Machine-learning estimates, not calculations

- P6_3/mmc Mg (0001)/P6/mmm YbSi2 (10-11) stack: ML-r2SCAN+rVV10 ideal work of separation 1.27 J/m^2
- P6_3/mmc Co (0001)/Fm-3m Cs2SnCl6 (111) stack: ML-r2SCAN+rVV10 (remark: this method failed a lab check: work of separation) ideal work of separation 0.83 J/m^2
- C2/c SnNb2O6 (100)/Pmc2_1 AlGaN2 (100) [wurtzite (11-20)] stack: ML-r2SCAN+rVV10 ideal work of separation 1.28 J/m^2
- P4/mmm MnPt (101)/P4/mmm CoPt (001) stack: ML-r2SCAN+rVV10 ideal work of separation 4.14 J/m^2